formula & space group & method & D$_{calc}$ [g/cm3] \\
\hline
InGdY$_2$O$_5$ & No. 123 & ML-r²SCAN & 6.12 \\